Calculated results with some random noise added

rutile germanium dioxide [No. 136], vacancy-Sb pair (VO–SbGe); approximate HSE06; complex binding energy (neutral pair from neutral constituents, > 0 is attractive) 1.25 eV
HfSiO4 [I41/amd], Fe migration by the interstitial mechanism, zircon-type, charge +3, unpaired electrons: 5; approximate r²SCAN; migration barrier along [0 0 1] 0.63 eV